At the ML-r²SCAN level, F2Ga (#136) shows a predicted band gap Eg of 3.17 eV.
At the ML-r²SCAN level, C4NbTa4 (#87) shows a predicted band gap Eg of 0.00 eV.